Ra₂CoReO₆ in Fm-3m
functional: ML-r2SCAN+U+rVV10
G: 61 GPa

KRbLaNbAg2S6 in I222
functional: ML-r²SCAN
high-frequency dielectric constant ε∞ (r2SCAN): 5.27

Mg₂Al₂O₅ in C2/m
functional: ML-HSE06
ε∞: 2.88

non-crystalline Te-Se-As (27 at.% Se and 7 at.% As, balance Te)
functional: an ML model of a learned potential
volumetric mass density: 5.40 g/cm³

Ru3TiO8 in Immm
functional: ML-r²SCAN
average linear thermal expansion coefficient at 300 K: 4.8 ppm/°C

ordered In₀.₇₅Al₀.₂₅P in P-43m, P-on-In antisite
functional: ML-HSE06
remark: further charges may be stable
E(0/-1) - E_VBM: 1.89 eV

Cu₂MgIn₂S₅ in Pm
functional: ML-HSE06
predicted E_gap: 1.16 eV

PdSn₄ on ZnTe(001)
functional: ML-r²SCAN
energy per unit interface area: 0.54 J m⁻²

Al(100)/monolayer ZrS₃ contact
functional: ML-r2SCAN+rVV10
work of adhesion W_adh for rigid separation: 0.70 J m⁻²

Ni₄B₃ on AlGaN₂(000-1)
functional: ML-r2SCAN with HSE06 band edges
remark: this method failed a lab check
n-SBH: 1.45 eV

YInSe₃ in R3m
functional: ML-r²SCAN
high-frequency dielectric constant ε∞ (r2SCAN): 6.91

Ti₄Au₃TlC₂ in P4/mmm
functional: ML-r²SCAN
bulk modulus B: 147 GPa

Au-doped Ti at 900 K
functional: ML-r²SCAN
intergranular segregation free energy: -0.33 eV

NaBi(SeO4)2 in C2/m, (310) surface
functional: ML-r²SCAN
γ_surf: 0.29 J m⁻²

non-crystalline Te-Ge-Sb (26 at.% Ge and 12 at.% Sb, balance Te)
functional: an ML model of a learned potential
volumetric mass density: 5.63 g/cm³

LiPr7B8C in C2
functional: ML-r2SCAN+D4
remark: 4f levels left out
predicted E_gap: 0.00 eV